Machine-learning estimates, not calculations

crystal & symmetry & case & functional & result \\
\hline
cubic In$_2$O$_3$ & - & Ca replacing In complexed with C replacing O & surrogate HSE06 & E$_b$ for (C$_{O}$-Ca$_{In}$) (q = +3) from C$_{O}$ (q = +4) + Ca$_{In}$ (q = -1) (isolated defects minus complex) 1.85 eV \\
3C-CSi & No. 216 & Te replacing Si complexed with B replacing Si & ML-estimated HSE06 & E$_b$ for neutral pair from neutral constituents (isolated defects minus complex) 2.88 eV \\
zincblende AsGa & No. 216 & Ni interstitial defect complexed with a Na interstitial defect & ML-HSE06 & E$_b$ for (Na$_{i}$-Ni$_{i}$) (q = +1) from Na$_{i}$ (q = +1) + Ni$_{i}$ (q = 0) (isolated defects minus complex) 0.12 eV \\
ferroelectric orthorhombic HfO$_2$ & - & W replacing Hf complexed with Sc replacing Hf & ML-predicted HSE06 & E$_b$ for (Sc$_{Hf}$-W$_{Hf}$) (q = 0) from Sc$_{Hf}$ (q = -1) + W$_{Hf}$ (q = +1) (isolated defects minus complex) 0.28 eV \\